Rough figures, taken from calculations and perturbed at random

According to approximate HSE06, magnesium at a silicon site paired with interstitial hydrogen in 4H-SiC has a binding energy (Fermi level at the conduction band's bottom) of -0.33 eV. According to approximate HSE06, the Cd_Ga substitutional defect immediately neighbouring Li occupying one Ga site in hexagonal GaN (remark: the host may rearrange around Cd_Ga–Li_Ga(0)) has a 0/-2 ionization level above the VBM of 1.24 eV. According to approximate HSE06, Lu replacing a Hf atom next to a Si atom occupying a Hf site in monoclinic HfO2 (remark: some electrons of Lu_Hf–Si_Hf(-2) may be the host's own) has a -1/-2 thermodynamic level (from VBM) of 4.97 eV. At the approximate HSE06 level, Al occupying one Zr site next to the Mg-on-Zr substitution in monoclinic ZrO2 shows a binding energy when E_F lies at mid-gap of -0.18 eV. According to approximate HSE06, the 1NN complex of a single Au atom replacing Si with an interstitial O atom in silicon has a binding energy with the Fermi level at mid-gap of 0.79 eV. At the approximate HSE06 level, Mg on the Ga site beside Ca at a Ga site in β-Ga2O3 (remark: the host may rearrange around Ca_Ga–Mg_Ga(+1)) shows a thermodynamic +1/0 level above the valence band of 0.67 eV. At the approximate r2SCAN level, interstitial F diffusion in TiO2 [P42/mnm] (rutile, charge -1) (remark: In r2SCAN a form with the displaced host atom further from the guest, or the host further rearranged, lies up to 0.2 eV below the lowest compact form) shows a migration energy (along [0 0 1]) of 0.12 eV. According to approximate HSE06, strontium substituting for hafnium paired with tungsten substituting for hafnium in Hf0.5Zr0.5O2 in hafnia's polar orthorhombic form, with Hf and Zr in alternate (001) planes has a fixed-charge binding energy for Sr_Hf(-2) + W_Hf(+1) → Sr_Hf–W_Hf(-1) of 0.93 eV.